ML-r2SCAN meta-GGA gives CoTaLa (space group P4/nmm) a reflectance (633 nm) of 53.3 %.
ML-r2SCAN meta-GGA predicts that NiZr$_3$Si$_3$ (space group C2/m) has a reflectance (633 nm) of 49.8 %.
ML-r2SCAN meta-GGA gives Rh$_7$Si$_8$ (space group P2/m) a reflectance (633 nm) of 45.7 %.
ML-r2SCAN meta-GGA predicts that InNiBa (space group Pnma) has a reflectance (633 nm) of 51.9 %.
ML-r2SCAN meta-GGA predicts that Te$_2$Mo$_4$PtO$_3$ (space group P$\bar{6}$m2) has a reflectance (633 nm) of 45.3 %.
ML-r2SCAN meta-GGA gives Sn$_2$Zn$_3$In (space group Cmmm) a reflectance (633 nm) of 85.0 %.
ML-r2SCAN meta-GGA gives TaZr$_2$TiN$_4$ (space group P2/m) a reflectance (633 nm) of 90.9 %.
ML-r2SCAN meta-GGA gives Y2Pd2Pt4P (space group I4/mmm) a reflectance (633 nm) of 51.4 %.
ML-r2SCAN meta-GGA predicts that GaPtNi$_3$La (space group P2/m) has a reflectance (633 nm) of 62.4 %.
ML-r2SCAN meta-GGA gives PdFe$_2$Sb (space group Fm$\bar{3}$m) a reflectance (633 nm) of 52.9 %.
ML-r2SCAN meta-GGA predicts that Au3Rh4Ag2 (space group C2/m) has a reflectance (633 nm) of 70.5 %.
ML-r2SCAN meta-GGA predicts that La2CuAg3 (space group Fmmm) has a reflectance (633 nm) of 72.7 %.
ML-r2SCAN meta-GGA gives NiHfGe$_2$ (space group P4/nmm) a reflectance (633 nm) of 57.3 %.
ML-r2SCAN meta-GGA gives Mg$_6$Nb$_6$N (space group P3m1) a reflectance (633 nm) of 60.1 %.
ML-r2SCAN meta-GGA gives Ru$_{10}$IrScZr$_{12}$ (space group Immm) a reflectance (633 nm) of 53.6 %.
ML-r2SCAN meta-GGA gives LuBaSi (space group P4/nmm) a reflectance (633 nm) of 42.1 %.
ML-r²SCAN+rVV10 gives Bi$_2$SnCa (space group P4/nmm) a reflectance (633 nm) of 67.9 %.
ML-r²SCAN+rVV10 gives RbZr2OTe2 (space group P-3m1) a reflectance (633 nm) of 31.6 %.
ML-r2SCAN meta-GGA predicts that ZnMoTi$_2$ (space group P4/mmm) has a reflectance (633 nm) of 53.4 %.
ML-r2SCAN meta-GGA gives Sr3Pd2Ag7 (space group R-3m) a reflectance (633 nm) of 67.1 %.
ML-r2SCAN meta-GGA predicts that TiInCa$_3$ (space group Cmcm) has a reflectance (633 nm) of 60.8 %.
ML-r2SCAN meta-GGA predicts that SiPt$_3$Sc$_4$ (space group I4/mmm) has a reflectance (633 nm) of 51.9 %.
ML-r2SCAN meta-GGA gives CoIr2Ni (space group P4/mmm) a reflectance (633 nm) of 73.9 %.
ML-r2SCAN meta-GGA gives AlSc$_2$Au$_4$Li$_2$ (space group I4/mmm) a reflectance (633 nm) of 64.9 %.
ML-r2SCAN meta-GGA predicts that RuPdNiCo (space group R3m) has a reflectance (633 nm) of 72.9 %.
ML-r2SCAN meta-GGA predicts that NiY$_6$Si$_2$ (space group Immm) has a reflectance (633 nm) of 48.9 %.
ML-r2SCAN meta-GGA predicts that CaNi5P2 (space group Immm) has a reflectance (633 nm) of 55.6 %.
ML-r2SCAN meta-GGA gives CuPd$_4$Mo (space group Pmmm) a reflectance (633 nm) of 66.9 %.
ML-r2SCAN meta-GGA predicts that Ni$_2$Ga$_2$Al$_7$ThSr$_2$ (space group I4mm) has a reflectance (633 nm) of 54.3 %.
ML-r2SCAN meta-GGA gives RhPd$_{10}$Cu$_2$TlSe$_{18}$ (space group Cmc2$_1$) a reflectance (633 nm) of 51.2 %.
ML-r2SCAN meta-GGA predicts that Ca$_3$GeAl$_3$ (space group Cmcm) has a reflectance (633 nm) of 55.2 %.
ML-r2SCAN meta-GGA predicts that In$_3$Cu$_2$Sc$_3$ (space group P$\bar{6}$2m) has a reflectance (633 nm) of 55.7 %.